Estimated by a model fitted to DFT

* P4/mmm TiAl(110) on Fm-3m Pd(100): surrogate r2SCAN+rVV10 work of separation W_sep 5.6 J/m²
* TiSi₂(021) [Cmcm] deposited on hexagonal BaAg₅(11-21): surrogate r2SCAN+rVV10 work of separation W_sep 1.9 J/m²
* NaCl-type NdTe(100) deposited on CrB-type TaB(001): surrogate r2SCAN+rVV10 work of separation W_sep 2.2 J/m²
* cubic CoGa(110) deposited on cubic YbHg(110): surrogate r2SCAN+rVV10 work of separation W_sep 2.5 J/m²
* cubic GeTe(111) deposited on cubic GaSb(111)A: surrogate r2SCAN+rVV10 work of separation W_sep 0.8 J/m²
* tetragonal Mn₂Au(001) deposited on CrSi2-type TaGe₂(10-10): surrogate r2SCAN+rVV10 work of separation W_sep 3.2 J/m²
* orthorhombic BaZnOS(010) deposited on tetragonal MgSiAs₂(001): surrogate r2SCAN+rVV10 work of separation W_sep 0.8 J/m²
* rhombohedral CuRhO₂(10-14) deposited on tetragonal Pr₂O₂Te(101): surrogate r2SCAN+rVV10 work of separation W_sep 1.5 J/m²